Task: estimate the ML-DFT (r2SCAN) result for Na2SrS2 (space group #62).
Answer: modulus of elasticity in shear 21.0 GPa

Task: estimate the ML-r2SCAN+rVV10 result for monolayer TiS3 supported on Al (110).
Answer: Wad (unrelaxed) 2.09 J m⁻²

Q: What does ML-hybrid DFT (HSE06) give for glassy Si0.77Sr0.23O1.018N0.501 (remark: a learned potential made the glass)?
A: The predicted electronic gap counting tail states is 4.31 eV.

Q: What does ML-r2SCAN with HSE06 band edges give for interstitial H in Y3Au3Sb4 (space group I-43d) (in the growth that favours it most) (remark: further charges may be stable)?
A: The defect formation energy E^f for a mid-gap Fermi level is 1.45 eV.

Task: estimate the ML-r2SCAN+rVV10 with HSE06 band edges result for the tetragonal Zr3Te (100)/hexagonal ZnO (11-20) interface (remark: this method failed a lab check).
Answer: n-SBH -0.07 eV

Q: What does ML-DD-RSH-CAM give for an Ag monovacancy in SrAg2CdNb2O8 (space group #147) (remark: further charges may be stable)?
A: The charge-state transition level (0/1−) referenced to the VBM is 1.50 eV.

Task: estimate the ML-HSE06 with spin–orbit coupling result for an InP/Mg0.375Cd0.625S heterostructure, (001) orientation, at the in-plane lattice constant of InP (remark: this method failed a lab check).
Answer: valence band discontinuity ΔEv (positive if higher in InP) 1.17 eV

Q: What does ML-DFT (r2SCAN) give for SnGe2As4 (space group #111) (remark: without LO-TO splitting)?
A: The maximum zone-center phonon frequency (no LO-TO splitting) is 273 cm-1.